{"compound": "Re4Al3", "space_group": "R-3", "system": "(14-50) surface", "method": "ML-r2SCAN", "workfunction [eV]": 4.7}
{"compound": "melt-quenched amorphous Ga0.63W0.26S0.11", "method": "ML-r2SCAN+rVV10", "remark": "a learned potential made the glass", "density (d) [g/cm^3]": 9.1}